Neural-network predictions for known or invented materials (not calculations):

ML-HSE06 with spin-orbit coupling where it matters, over all directions run on orthorhombic Sr2CaTi3O9 in No. 42 finished: electron effective mass m* = 0.76 m_e